Surrogate-model predictions

1. monoclinic Ga₂O₃, Te_O–Cl_O pair: ML-HSE06 binding energy (positive if they attract) (Fermi level at the host's own trapped hole's level) -0.77 eV
2. baddeleyite-type HfO₂, Beᵢ–Mg_Hf pair: estimated HSE06 binding energy (positive if they attract) (between neutral defects) 7.93 eV
3. sapphire (Al₂O₃), Sn_Al–N_O pair: ML-HSE06 binding energy (positive if they attract) (between neutral defects) 4.26 eV
4. diamond cubic Si (space group Fd-3m), Pd on Si's site next to interstitial C: estimated HSE06 binding energy (positive if they attract) (Pd_Si(0) + C_i(0) → Pd_Si–C_i(0)) 1.6 eV
5. 4H-SiC, K_C–Ga_Si pair: ML-estimated HSE06 binding energy (positive if they attract) (between neutral defects) 2.36 eV